Neural-network predictions (not simulated directly)

When amorphous Ta0.66P0.34O2.5 is calculated with ML-r2SCAN (remark: a learned potential made the glass), the zero-frequency dielectric constant is 13.0.
We ran ML-r2SCAN on amorphous In0.12Si0.11As0.06S0.71 (remark: a learned potential made the glass) and found that its zero-frequency dielectric constant is 8.4.
When amorphous Si93Zr7 oxynitride with 80% N is calculated with ML-r2SCAN (remark: a learned potential made the glass), the zero-frequency dielectric constant is 8.8.
We ran ML-r2SCAN on amorphous Ti0.63P0.37O2.185 (remark: a learned potential made the glass) and found that its zero-frequency dielectric constant is 15.2.